However they are worded, all statements below give machine-learned estimates of the named method's results, not calculations or measurements. Some random noise has been added.

This section concerns Sb incorporated on the O sublattice adjacent to Cu in an interstitial position in rutile (O2Ti), whose complex binding energy (positive means attraction) for neutral defects in estimated DFT-HSE06 is 0.8 eV.
The table lists the estimated DFT-HSE06 binding energy (drop in energy from two distant neutral defects to one neutral pair) for one Pd atom adsorbed on the sheet next to O occupying one S site in single-layer WS2 as about 0.75 eV.
Checked the estimated DFT-HSE06 binding energy of the complex (neutral pair from neutral constituents, positive if bound) for the B-Co pair (B_i–Co_Mo) in molybdenite (molybdenum(IV) sulfide) (P6_3/mmc, hexagonal) and got 3.4 eV.
Modelling the W(Y)-H(O) associate in C-type yttrium oxide with estimated DFT-HSE06, one finds that the Eb (positive means attraction) for neutral pair from neutral constituents is about -0.5 eV.
Estimated binding energy (positive if they attract) (between neutral defects) for a cerium–oxygen divacancy (V(Ce)–V(O)) in fluorite ceria (estimated DFT-HSE06): about 3.5 eV.
Using estimated DFT-HSE06, we find that the E$_{bind}$ for neutral pair from neutral constituents (> 0 is attractive) for Ca on Zn's site next to Cr on Ga's site in InGaZnO4 (P2/m, an ordered alloy) is 0.7 eV.
System: a Cl_O-Bi_O pair in monoclinic zirconium(IV) oxide; functional: estimated DFT-HSE06; pairing energy for neutral pair from neutral constituents (positive means attraction): 2.75 eV.
Within estimated DFT-HSE06, the binding energy (positive if they attract) (between neutral defects) for the vacancy-Ag pair (V_O–Ag_i) in rhombohedral LaAlO3 comes to 3.8 eV.
The entry for S on O's site next to Sr on Ge's site in rutile GeO2 (P42/mnm) records the estimated DFT-HSE06 association energy (> 0 is attractive) for neutral pair from neutral constituents as about 1.2 eV.
For the binding energy (positive if they attract) (between neutral defects) for the Hᵢ–Pd_{Mg} complex in MgO (Fm3̄m), the estimated DFT-HSE06 value is 2.8 eV.
According to estimated DFT-HSE06, the pair binding energy (energy of the isolated neutral defects minus that of the neutral pair) for the first-neighbour pair formed by Te at a site normally held by Se and an added Ag atom on top of the layer in single-layer WSe2 equals about 0.32 eV.
